an ML model of the study of a defect (r2SCAN, against HSE06's band edges) predicts that an As-on-Ge substitution in ZnGeP₂ in I-42d, tetragonal (remark: further charges may be stable) has a defect formation energy at mid-gap under the most favorable growth conditions of 1.2 eV.
an ML model of the study of adsorption in HSE06+D4 (starting from r2SCAN+rVV10's structures) gives TaSi₂(11-21) surface in P6₂22, hexagonal a ΔE_ads of S (HSE06-D4) of -2.1 eV.
ML-HSE06 predicts that Sn₂H₃CPO₃Cl₂(01-1) surface in P-1, triclinic (from the bulk band edges) has an ionization energy of 6.7 eV.
ML-r2SCAN with HSE06 band edges gives InGaAs₂(001) with a Ni₃B overlayer (remark: this method failed a lab check) a Schottky barrier Φ_n of 0.0 eV.
ML-r2SCAN+U gives the (010) surface of Ca2LaWO6 in P21/c (from the bulk band edges) an ionization energy of 3.7 eV.
ML-r2SCAN+rVV10 predicts that I41md NbP(103) on R-3c Cr2O3(10-11) (remark: this method failed a lab check) has a work of separation per unit area of 1.6 J m-2.
ML-r2SCAN+rVV10 gives AgHgCd₂InSeS₄ in P1, triclinic a K_0 of 59 GPa.
ML-r2SCAN+rVV10 predicts that C₁₂Br₆Cl₄O in Pbcn, orthorhombic has a K_0 of 13 GPa.
ML-r2SCAN+rVV10 predicts that Pm-3m CoAl(110) on Pm-3m Ni3Ge(100) (remark: this method failed a lab check) has a work of separation per unit area of 4.7 J m-2.
ML-r2SCAN predicts that Na₂ZrSe₃ in P-4, tetragonal has a G-modulus of 14 GPa.
ML-r2SCAN+rVV10 predicts that amorphous zirconium aluminum lanthanum lutetium oxide (Al/(Zr+Al+La+Lu) = 0.29, La/(Zr+Al+La+Lu) = 0.16, Lu/(Zr+Al+La+Lu) = 0.13) (remark: a learned potential made the glass) has a mass density (ρ) of 5.6 g/cm3.
ML-r2SCAN+rVV10 with HSE06 band edges predicts that the Ru(0001)/1L InSe junction (remark: this method failed a lab check) has a Schottky barrier Φ_n of 0.5 eV.
ML-r2SCAN+rVV10 predicts that FrBaAs in P4/nmm has a hole effective mass of 0.8 mₑ.
ML-r2SCAN+rVV10 predicts that bixbyite Dy₂O₃(110) with a cubic ScS(100) overlayer (remark: this method failed a lab check) has a work of separation per unit area of 1.1 J m-2.
ML-HSE06 + SOC predicts that an InₓGa₁₋ₓAs (x = 0.375)/In₀.₁₂₅Al₀.₇₅Ga₀.₁₂₅As heterostructure, strained to InP (001) (remark: this method failed a lab check) has a band offset CBM(In₀.₁₂₅Al₀.₇₅Ga₀.₁₂₅As) − CBM(In₀.₃₇₅Ga₀.₆₂₅As) of 0.7 eV.
ML-r2SCAN+U predicts that KFeTeO₆ in R-3c, rhombohedral has a G-modulus of 35 GPa.